Estimates for ideal, clean interfaces

film of tetragonal MnGa(001) on tetragonal AgInS<sub>2</sub>(101) by ML-estimated r²SCAN+rVV10 (remark: this method failed a lab check: work of separation) → work of separation 2.19 J/m²
Fm-3m Co2MnSi(111) on Pnma GeSe(100) by ML-estimated r²SCAN+rVV10 (remark: this method failed a lab check: work of separation) → work of separation 2.36 J/m²
film of Chevrel-phase Mo<sub>3</sub>Te<sub>4</sub>(10-11) on cubic TaC(100) by ML-estimated r²SCAN+rVV10 → work of separation 1 J/m²
Pm-3m Cu3Au(100) on P-6m2 MoC(10-11) by ML-estimated r²SCAN+rVV10 → work of separation 3.37 J/m²
P-31m CdAs2O6(10-10) on I4/mmm Sr4As2O(001) by ML-estimated r²SCAN+rVV10 → work of separation 1.53 J/m²
film of orthorhombic YSi(010) on tetragonal PdHg(110) by ML-estimated r²SCAN+rVV10 → work of separation 2.16 J/m²
film of orthorhombic RuB<sub>2</sub>(001) on cubic PtSn<sub>2</sub>(111) by ML-estimated r²SCAN+rVV10 → work of separation 2.5 J/m²
Fm-3m TaN(100) on P42/nmc ZrO2(001) by ML-estimated r²SCAN+rVV10 (remark: this method failed a lab check: work of separation) → work of separation 2.22 J/m²
film of orthorhombic YGe(010) on orthorhombic Ta<sub>5</sub>B<sub>6</sub>(010) by ML-estimated r²SCAN+rVV10 → work of separation 3.49 J/m²
film of orthorhombic SrBi<sub>2</sub>Ta<sub>2</sub>O<sub>9</sub>(100) on orthorhombic Bi<sub>2</sub>SiO<sub>5</sub>(100) by ML-estimated r²SCAN+rVV10 → work of separation 2.79 J/m²
film of tetragonal Ni<sub>3</sub>P(100) on hexagonal SrAgP(10-14) by ML-estimated r²SCAN+rVV10 (remark: this method failed a lab check: work of separation) → work of separation 2.04 J/m²
Pm-3m ScPd3(100) on Fm-3m Th(100) by ML-estimated r²SCAN+rVV10 → work of separation 3.62 J/m²
film of rhombohedral Sb(0001) on rock-salt InTe(100) by ML-estimated r²SCAN+rVV10 → work of separation 0.36 J/m²
film of cubic V<sub>3</sub>Sb(111) on tetragonal InBi(001) by ML-estimated r²SCAN+rVV10 → work of separation 2.34 J/m²
film of anti-ThCr2Si2-type Gd<sub>2</sub>BiO<sub>2</sub>(001) on C15 YPt<sub>2</sub>(110) by ML-estimated r²SCAN+rVV10 → work of separation 2.89 J/m²
R-3m Pt3Te4(0001) on P42/mnm TaO2(110) by ML-estimated r²SCAN+rVV10 → work of separation 0.63 J/m²